Values estimated by a neural network for real and hypothetical materials (not first-principles results):

solid solution of chromium in copper at a temperature of 400 K; ML-DFT-r2SCAN; grain boundary segregation free energy -0.32 eV
K in Ag at 650 K; ML-DFT-r2SCAN; grain boundary segregation free energy -0.81 eV
Sr in Ni at 550 K; ML-DFT-r2SCAN; grain boundary segregation free energy -2.20 eV
solid solution of tellurium in aluminum at a temperature of 850 K; ML-DFT-r2SCAN; grain boundary segregation free energy -1.07 eV
solid solution of carbon in palladium at a temperature of 750 K; ML-DFT-r2SCAN; grain boundary segregation free energy -0.22 eV
solid solution of cobalt in titanium at a temperature of 800 K; ML-DFT-r2SCAN; grain boundary segregation free energy -0.66 eV
solid solution of lithium in ruthenium at a temperature of 850 K; ML-DFT-r2SCAN; grain boundary segregation free energy -0.49 eV
solid solution of tin in molybdenum at a temperature of 600 K; ML-DFT-r2SCAN; grain boundary segregation free energy -0.92 eV
solid solution of magnesium in copper at a temperature of 450 K; ML-DFT-r2SCAN; grain boundary segregation free energy -0.48 eV
solid solution of vanadium in aluminum at a temperature of 800 K; ML-DFT-r2SCAN; grain boundary segregation free energy -0.22 eV
B in Al at 650 K; ML-DFT-r2SCAN; grain boundary segregation free energy -0.80 eV
solid solution of strontium in nickel at a temperature of 400 K; ML-DFT-r2SCAN; grain boundary segregation free energy -2.20 eV
solid solution of iodine in aluminum at a temperature of 550 K; ML-DFT-r2SCAN; grain boundary segregation free energy -1.79 eV
solid solution of vanadium in cobalt at a temperature of 600 K; ML-DFT-r2SCAN; grain boundary segregation free energy -0.18 eV
solid solution of indium in gold at a temperature of 850 K; ML-DFT-r2SCAN; grain boundary segregation free energy -0.24 eV
Au in Pt at 700 K; ML-DFT-r2SCAN; grain boundary segregation free energy -0.15 eV
La in an hcp Co matrix (T = 600 K); ML-DFT-r2SCAN; grain boundary segregation free energy -1.81 eV
solid solution of indium in copper at a temperature of 900 K; ML-DFT-r2SCAN; grain boundary segregation free energy -0.54 eV
H in Al at 400 K; ML-DFT-r2SCAN; grain boundary segregation free energy -0.23 eV
solid solution of niobium in nickel at a temperature of 700 K; ML-DFT-r2SCAN; grain boundary segregation free energy -0.61 eV
solid solution of yttrium in aluminum at a temperature of 900 K; ML-DFT-r2SCAN; grain boundary segregation free energy -0.90 eV
solid solution of sodium in silver at a temperature of 700 K; ML-DFT-r2SCAN; grain boundary segregation free energy -0.24 eV
solid solution of tungsten in platinum at a temperature of 550 K; ML-DFT-r2SCAN; grain boundary segregation free energy -0.04 eV